Estimates for ideal, clean interfaces

Calculations on Lu2Ti2O7(110) [Fd-3m] with a Pb(110) [Fm-3m] overlayer with surrogate r2SCAN+rVV10 (remark: this method failed a lab check: work of separation) yield a work of separation of 0.56 J/m².
Calculations on NdPt2(110) [Fd-3m] with a Cu(110) [Fm-3m] overlayer with surrogate r2SCAN+rVV10 yield a work of separation of 3.22 J/m².
Calculations on Fm-3m Co(100) on C2/m Sr2Ru3O10(10-1) with surrogate r2SCAN+rVV10 yield a work of separation of 3.15 J/m².
Calculations on Co2FeAl(111) [Fm-3m] with a NbAs(101) [I41md] overlayer with surrogate r2SCAN+rVV10 yield a work of separation of 3.63 J/m².
Calculations on AlInAs2(112) [P-4m2] [zincblende (110)] with a TaSe3(001) [P21/m] overlayer with surrogate r2SCAN+rVV10 (remark: this method failed a lab check: work of separation) yield a work of separation of 0.43 J/m².
Calculations on V8N(100) [P42/mnm] with a NdSe(100) [Fm-3m] overlayer with surrogate r2SCAN+rVV10 yield a work of separation of 2.47 J/m².
Calculations on ScPt3(111) [Pm-3m] with a PaAs(100) [Fm-3m] overlayer with surrogate r2SCAN+rVV10 yield a work of separation of 3.16 J/m².
With surrogate r2SCAN+rVV10, we obtain for WO3(001) [P4/nmm] with an Ir2P(100) [Fm-3m] overlayer (remark: this method failed a lab check: work of separation) a work of separation of 1.01 J/m².
Calculations on CaGeN2(001) [I-42d] with a Cu3VS4(100) [P-43m] overlayer with surrogate r2SCAN+rVV10 yield a work of separation of 1.16 J/m².
Calculations on Pmc21 AlInN2(010) [wurtzite (10-10)] on P63mc ZnO(0001)A with surrogate r2SCAN+rVV10 yield a work of separation of 2.41 J/m².
Calculations on I41md TaP(001) on P63/mmc WSe2(0001) with surrogate r2SCAN+rVV10 (remark: this method failed a lab check: work of separation) yield a work of separation of 1.58 J/m².
With surrogate r2SCAN+rVV10, we obtain for Y3Ge5(001) [Fdd2] with an Al(110) [Fm-3m] overlayer a work of separation of 1.69 J/m².
With surrogate r2SCAN+rVV10, we obtain for ZrAl3(001) [I4/mmm] with a TiAl(001) [P4/mmm] overlayer a work of separation of 5.03 J/m².
With surrogate r2SCAN+rVV10, we obtain for B6O(0001) [R-3m] with a HfB2(0001) [P6/mmm] overlayer (remark: this method failed a lab check: work of separation) a work of separation of 5.23 J/m².
With surrogate r2SCAN+rVV10, we obtain for PtGeSe(010) [Pca21] with a ZrB2(0001) [P6/mmm] overlayer (remark: this method failed a lab check: work of separation) a work of separation of 3.11 J/m².
With surrogate r2SCAN+rVV10, we obtain for La2Si2O7(011) [P21/c] with an YIr2(100) [Fd-3m] overlayer (remark: this method failed a lab check: work of separation) a work of separation of 2.18 J/m².
Calculations on Tm(0001) [P63/mmc] with a ScNi2(111) [Fd-3m] overlayer with surrogate r2SCAN+rVV10 yield a work of separation of 3.7 J/m².
With surrogate r2SCAN+rVV10, we obtain for ScNi2(100) [Fd-3m] with a V6Si5(010) [Ibam] overlayer a work of separation of 3.99 J/m².
Calculations on SrSnO3(001) [Pnma] with a NbFeSb(110) [F-43m] overlayer with surrogate r2SCAN+rVV10 yield a work of separation of 2.27 J/m².
With surrogate r2SCAN+rVV10, we obtain for PbI2(0001) [P63mc] [4H polytype] with a Cu3Al(100) [Pmmn] overlayer (remark: this method failed a lab check: work of separation) a work of separation of 0.31 J/m².
Calculations on P6/mmm YGa2(11-20) on P-3m1 PdTe2(0001) with surrogate r2SCAN+rVV10 yield a work of separation of 1.57 J/m².
With surrogate r2SCAN+rVV10, we obtain for InOF(101) [Fddd] with a LaOBr(001) [P4/nmm] overlayer a work of separation of 0.47 J/m².
With surrogate r2SCAN+rVV10, we obtain for Ir2P(110) [Fm-3m] with a LiZn(100) [Fd-3m] overlayer a work of separation of 2.96 J/m².
With surrogate r2SCAN+rVV10, we obtain for Ti3Al(10-10) [P63/mmc] with a TiGa3(001) [I4/mmm] overlayer a work of separation of 3.49 J/m².